Estimates for ideal, clean interfaces

With ML-estimated r2SCAN+rVV10, we obtain for hexagonal titanium diboride (0001)/hexagonal Hf$_{5}$Si$_{3}$ (0001) a work per unit area to separate the interface into two free surfaces of 4.8 J/m2.
With ML-estimated r2SCAN+rVV10, we obtain for hexagonal tungsten carbide (10-10)/hexagonal tantalum disilicide (10-10) a work per unit area to separate the interface into two free surfaces of 3.79 J/m2.
With ML-estimated r2SCAN+rVV10, we obtain for CuAu (101) on top of Al-ended aluminum diboride (0001) (remark: this method has passed no lab check, and failed one on pairs that react) a reversible work per unit area to separate the interface into two free surfaces of 2.88 J/m2.
Calculations on I4/mmm HfH2(101) on P-3m1 CaCd2Sb2(10-11) with ML-estimated r2SCAN+rVV10 (remark: this method failed a lab check: work of separation) yield a work per unit area to separate the interface into two free surfaces of 0.89 J/m2.
Calculations on orthorhombic hafnium pentatelluride (010)/hexagonal Ta$_{2}$AlC (0001) with ML-estimated r2SCAN+rVV10 yield a work per unit area to separate the interface into two free surfaces of 1.97 J/m2.
With ML-estimated r2SCAN+rVV10, we obtain for β-W (111)/rhombohedral HgIn (10-14) a work per unit area to separate the interface into two free surfaces of 3.19 J/m2.
Calculations on hexagonal PtSn (10-10)/trigonal Ho$_{2}$O$_{2}$Se (0001) with ML-estimated r2SCAN+rVV10 (remark: this method failed a lab check: work of separation) yield a work per unit area to separate the interface into two free surfaces of 0.61 J/m2.
Calculations on tetragonal titanium trialuminide (001)/rock-salt holmium nitride (100) with ML-estimated r2SCAN+rVV10 (remark: this method failed a lab check: work of separation) yield a work per unit area to separate the interface into two free surfaces of 2.02 J/m2.
Calculations on rhenium (0001) on top of tantalum disilicide (0001) with ML-estimated r2SCAN+rVV10 (remark: this method has passed no lab check, and failed one on pairs that react) yield a reversible work per unit area to separate the interface into two free surfaces of 4.68 J/m2.
With ML-estimated r2SCAN+rVV10, we obtain for orthorhombic nickel germanide (001)/tetragonal copper gallium diselenide (101) (remark: this method failed a lab check: work of separation) a work per unit area to separate the interface into two free surfaces of 1.37 J/m2.
With ML-estimated r2SCAN+rVV10, we obtain for tetragonal niobium arsenide (101)/cubic hafnium oxide (111) (remark: this method failed a lab check: work of separation) a work per unit area to separate the interface into two free surfaces of 1.26 J/m2.
With ML-estimated r2SCAN+rVV10, we obtain for R-3m NaLuS2(10-14) on F-43m InSb(110) a work per unit area to separate the interface into two free surfaces of 0.3 J/m2.
With ML-estimated r2SCAN+rVV10, we obtain for CuPd(110) on W2C(101) (ζ-Fe2N structure) (remark: this method has passed no lab check, and failed one on pairs that react) a reversible work per unit area to separate the interface into two free surfaces of 3.73 J/m2.
With ML-estimated r2SCAN+rVV10, we obtain for hexagonal tantalum disulfide (0001)/cubic iron (110) a work per unit area to separate the interface into two free surfaces of 2.12 J/m2.
With ML-estimated r2SCAN+rVV10, we obtain for fcc nickel (110)/CdSb-type zinc monoarsenide (100) (remark: this method failed a lab check: work of separation) a work per unit area to separate the interface into two free surfaces of 2.9 J/m2.
Calculations on rhombohedral RbLuS$_{2}$ (0001)/tetragonal lead titanate (100) with ML-estimated r2SCAN+rVV10 yield a work per unit area to separate the interface into two free surfaces of 0.34 J/m2.
Calculations on cubic calcium sulfide (100)/tetragonal magnesium fluoride (100) with ML-estimated r2SCAN+rVV10 yield a work per unit area to separate the interface into two free surfaces of 0.41 J/m2.
Calculations on orthorhombic potassium trisulfide (010)/rhombohedral barium hexafluorogermanate (10-10) with ML-estimated r2SCAN+rVV10 yield a work per unit area to separate the interface into two free surfaces of 0.5 J/m2.
Calculations on tetragonal Cr$_{5}$B$_{3}$ (001)/cubic calcium oxide (100) with ML-estimated r2SCAN+rVV10 (remark: this method failed a lab check: work of separation) yield a work per unit area to separate the interface into two free surfaces of 1.36 J/m2.
With ML-estimated r2SCAN+rVV10, we obtain for bcc vanadium (100)/trigonal MgBe$_{2}$N$_{2}$ (0001) (remark: this method failed a lab check: work of separation) a work per unit area to separate the interface into two free surfaces of 1.84 J/m2.
With ML-estimated r2SCAN+rVV10, we obtain for cubic zirconium carbide (100)/tetragonal Nb$_{3}$Si$_{2}$ (110) a work per unit area to separate the interface into two free surfaces of 3.52 J/m2.
Calculations on orthorhombic cesium lead bromide (010)/PbFCl-type lanthanum fluorosulfide (001) with ML-estimated r2SCAN+rVV10 yield a work per unit area to separate the interface into two free surfaces of 0.6 J/m2.
With ML-estimated r2SCAN+rVV10, we obtain for aluminum (001) on top of niobium carbide (110) (remark: this method has passed no lab check, and failed one on pairs that react) a reversible work per unit area to separate the interface into two free surfaces of 3.35 J/m2.
Calculations on B2 HoMg (100)/cubic iron (110) with ML-estimated r2SCAN+rVV10 yield a work per unit area to separate the interface into two free surfaces of 3.01 J/m2.